# Values estimated by a neural network for materials that may not exist

trigonal Zn15Fe4Cu5Ni16 (P3c1, No. 158) by ML-r2SCAN => bulk modulus 159 GPa
CaGaSi (P-6m2), (11-22) surface by ML-PBEsol => workfunction 3.9 eV